# Machine-learning estimates (not simulated directly)

When Pd₉GaAl₂ in #123 is calculated with ML-r²SCAN, the elastic modulus c33 is 211 GPa.
We ran ML-r2SCAN+U on CsWH₂F₈ in #2 and found that its elastic modulus c33 is 24 GPa.
We ran ML-r²SCAN on Rh₄GaSb₃ in #6 and found that its elastic modulus c33 is 213 GPa.
We ran ML-r²SCAN on Sr₂Pt₄Ga₃As in #115 and found that its elastic modulus c33 is 142 GPa.
When FeHfZrS₅ in #129 is calculated with ML-r²SCAN, the elastic modulus c33 is 117 GPa.
We ran ML-r2SCAN+U on CaGa₂WO₆ in #15 and found that its elastic modulus c33 is 248 GPa.
We ran ML-r²SCAN on Cs₄Eu₂UGe₄O₁₆ in #2 and found that its elastic modulus c33 is 92 GPa.
When Y₂Cu₂In in #136 is calculated with ML-r²SCAN, the elastic modulus c33 is 106 GPa.
We ran ML-r2SCAN+rVV10 on C12H34Gd2S2O26P4 in P-1 and found that its elastic modulus c33 is 50 GPa.
We ran ML-r²SCAN on TlPt₂O₆ in #8 and found that its elastic modulus c33 is 94 GPa.
We ran ML-r²SCAN on Y₃MgIn₂GaPd₁₁ in #38 and found that its elastic modulus c33 is 168 GPa.
We ran ML-r2SCAN+rVV10 on C18H24S2 in P-1 and found that its elastic modulus c33 is 21 GPa.
When Sr₂GaSiP in #11 is calculated with ML-r2SCAN+rVV10, the elastic modulus c33 is 61 GPa.
We ran ML-r2SCAN+rVV10 on LaSbS4 in Cccm and found that its elastic modulus c33 is 86 GPa.
We ran ML-r²SCAN on Ca₃Mg₇Ag₂ in #166 and found that its elastic modulus c33 is 68 GPa.
We ran ML-r²SCAN on Ti₂CrCu in #123 and found that its elastic modulus c33 is 167 GPa.